Surrogate-model predictions for materials that may not exist (not simulated directly).

At the ML model of a dielectric-dependent hybrid + spin-orbit coupling level, BaTiO3/SrZr0.75Ge0.25O3 on KNb0.75Sb0.25O3(001) (remark: this method failed a lab check) shows a VBM of the first layer relative to the second layer of 0.72 eV.
According to an ML model of a dielectric-dependent hybrid + spin-orbit coupling, the SrTi$_{0.75}$Zr$_{0.25}$O$_{3}$/Sr$_{0.5}$Ba$_{0.5}$ZrO$_{3}$ heterojunction, (001) orientation, at the in-plane lattice constant of LaAl$_{0.25}$In$_{0.75}$O$_{3}$ (remark: this method failed a lab check) has a VBM of the first layer relative to the second layer of 0.60 eV.
According to an ML model of a dielectric-dependent hybrid + spin-orbit coupling, the La$_{0.5}$Bi$_{0.5}$Al$_{0.75}$Sc$_{0.25}$O$_{3}$/NaNbO$_{3}$ heterojunction, (001) orientation, at the in-plane lattice constant of NaNbO$_{3}$ (remark: this method failed a lab check) has a VBM of the first layer relative to the second layer of 0.43 eV.
According to an ML model of a dielectric-dependent hybrid + spin-orbit coupling, the β-Ga$_{1.5}$In$_{0.5}$O$_{3}$/β-Ga$_{2}$O$_{3}$ heterojunction, ($\bar{2}$01) orientation, at the in-plane lattice constant of β-Ga$_{2}$O$_{3}$ (remark: this method failed a lab check) has a VBM of the first layer relative to the second layer of 0.31 eV.
According to an ML model of a dielectric-dependent hybrid + spin-orbit coupling, NaTaO3/CaGeO3 on YGaO3(001) (remark: this method failed a lab check) has a VBM of the first layer relative to the second layer of -0.15 eV.
At the ML model of a dielectric-dependent hybrid + spin-orbit coupling level, the KTaO$_{3}$/PbSn$_{0.5}$Hf$_{0.5}$O$_{3}$ heterojunction, (001) orientation, at the in-plane lattice constant of SrTiO$_{3}$ (remark: this method failed a lab check) shows a VBM of the first layer relative to the second layer of -0.93 eV.
At the ML model of a dielectric-dependent hybrid + spin-orbit coupling level, the Pb$_{0.5}$Ca$_{0.5}$HfO$_{3}$/Sr$_{0.5}$Pb$_{0.5}$Zr$_{0.5}$Ti$_{0.5}$O$_{3}$ heterojunction, (001) orientation, at the in-plane lattice constant of GdScO$_{3}$ (remark: this method failed a lab check) shows a VBM of the first layer relative to the second layer of 0.21 eV.
According to an ML model of a dielectric-dependent hybrid + spin-orbit coupling, Sr0.5Ca0.5SnO3/LaGa0.5Sc0.5O3 on KTaO3(001) (remark: this method failed a lab check) has a VBM of the first layer relative to the second layer of -0.77 eV.
At the ML model of a dielectric-dependent hybrid + spin-orbit coupling level, the BaGe$_{0.5}$Hf$_{0.5}$O$_{3}$/LaLu$_{0.5}$Sc$_{0.5}$O$_{3}$ heterojunction, (001) orientation, at the in-plane lattice constant of BaTiO$_{3}$ (remark: this method failed a lab check) shows a VBM of the first layer relative to the second layer of -0.69 eV.
According to an ML model of a dielectric-dependent hybrid + spin-orbit coupling, the β-Ga$_{1.75}$In$_{0.25}$O$_{3}$/β-In$_{0.5}$Al$_{1.5}$O$_{3}$ heterojunction, ($\bar{2}$01) orientation, at the in-plane lattice constant of β-AlGaO$_{3}$ (remark: this method failed a lab check) has a VBM of the first layer relative to the second layer of 0.19 eV.
According to an ML model of a dielectric-dependent hybrid + spin-orbit coupling, the SrTi$_{0.5}$Hf$_{0.5}$O$_{3}$/SrHfO$_{3}$ heterojunction, (001) orientation, at the in-plane lattice constant of BiScO$_{3}$ (remark: this method failed a lab check) has a VBM of the first layer relative to the second layer of 0.37 eV.
At the ML model of a dielectric-dependent hybrid + spin-orbit coupling level, the K$_{0.5}$Na$_{0.5}$Ta$_{0.75}$Nb$_{0.25}$O$_{3}$/AgTaO$_{3}$ heterojunction, (001) orientation, at the in-plane lattice constant of NdScO$_{3}$ (remark: this method failed a lab check) shows a VBM of the first layer relative to the second layer of -0.54 eV.
According to an ML model of a dielectric-dependent hybrid + spin-orbit coupling, the β-Ga$_{2}$O$_{3}$/β-Ga$_{1.75}$Al$_{0.25}$O$_{3}$ heterojunction, ($\bar{2}$01) orientation, at the in-plane lattice constant of β-AlIn$_{0.25}$Ga$_{0.75}$O$_{3}$ (remark: this method failed a lab check) has a VBM of the first layer relative to the second layer of 0.01 eV.
At the ML model of a dielectric-dependent hybrid + spin-orbit coupling level, the β-Ga$_{0.5}$Al$_{1.5}$O$_{3}$/β-Ga$_{0.75}$Al$_{1.25}$O$_{3}$ heterojunction, (010) orientation, at the in-plane lattice constant of β-Al$_{0.75}$Ga$_{1.25}$O$_{3}$ (remark: this method failed a lab check) shows a VBM of the first layer relative to the second layer of -0.07 eV.
According to an ML model of a dielectric-dependent hybrid + spin-orbit coupling, Ba0.5Pb0.5Zr0.5Sn0.5O3/SrHfO3 on LaAlO3(001) (remark: this method failed a lab check) has a VBM of the first layer relative to the second layer of 0.83 eV.
According to an ML model of a dielectric-dependent hybrid + spin-orbit coupling, SrTiO3/BaSnO3 on KTa0.75Nb0.25O3(001) (remark: this method failed a lab check) has a VBM of the first layer relative to the second layer of 0.88 eV.
According to an ML model of a dielectric-dependent hybrid + spin-orbit coupling, the β-Al$_{0.5}$In$_{0.25}$Ga$_{1.25}$O$_{3}$/β-Ga$_{1.5}$Al$_{0.5}$O$_{3}$ heterojunction, (001) orientation, at the in-plane lattice constant of β-In$_{0.5}$Ga$_{1.5}$O$_{3}$ (remark: this method failed a lab check) has a VBM of the first layer relative to the second layer of 0.02 eV.
At the ML model of a dielectric-dependent hybrid + spin-orbit coupling level, the CaSnO$_{3}$/PbGe$_{0.75}$Ti$_{0.25}$O$_{3}$ heterojunction, (001) orientation, at the in-plane lattice constant of SrTiO$_{3}$ (remark: this method failed a lab check) shows a VBM of the first layer relative to the second layer of -1.73 eV.
At the ML model of a dielectric-dependent hybrid + spin-orbit coupling level, CaSnO3/KTa0.5Nb0.5O3 on LSAT(001) (remark: this method failed a lab check) shows a VBM of the first layer relative to the second layer of -0.59 eV.
According to an ML model of a dielectric-dependent hybrid + spin-orbit coupling, the LaIn$_{0.75}$Sc$_{0.25}$O$_{3}$/SrSn$_{0.25}$Hf$_{0.75}$O$_{3}$ heterojunction, (001) orientation, at the in-plane lattice constant of BaHf$_{0.75}$Sn$_{0.25}$O$_{3}$ (remark: this method failed a lab check) has a VBM of the first layer relative to the second layer of 0.64 eV.
According to an ML model of a dielectric-dependent hybrid + spin-orbit coupling, β-Al1.5In0.5O3/β-AlIn0.25Ga0.75O3 on β-Ga2O3(−201) (remark: this method failed a lab check) has a VBM of the first layer relative to the second layer of 0.01 eV.
According to an ML model of a dielectric-dependent hybrid + spin-orbit coupling, the Ca$_{0.5}$Sr$_{0.5}$HfO$_{3}$/SrSnO$_{3}$ heterojunction, (001) orientation, at the in-plane lattice constant of Sr$_{0.5}$Ca$_{0.5}$HfO$_{3}$ (remark: this method failed a lab check) has a VBM of the first layer relative to the second layer of 0.18 eV.
At the ML model of a dielectric-dependent hybrid + spin-orbit coupling level, the β-Al$_{1.25}$In$_{0.25}$Ga$_{0.5}$O$_{3}$/β-Ga$_{0.75}$Al$_{1.25}$O$_{3}$ heterojunction, ($\bar{2}$01) orientation, at the in-plane lattice constant of β-Al$_{0.5}$Ga$_{1.5}$O$_{3}$ (remark: this method failed a lab check) shows a VBM of the first layer relative to the second layer of 0.23 eV.
At the ML model of a dielectric-dependent hybrid + spin-orbit coupling level, the YLuO$_{3}$/KSb$_{0.75}$Nb$_{0.25}$O$_{3}$ heterojunction, (001) orientation, at the in-plane lattice constant of Ba$_{0.5}$Pb$_{0.5}$HfO$_{3}$ (remark: this method failed a lab check) shows a VBM of the first layer relative to the second layer of 0.53 eV.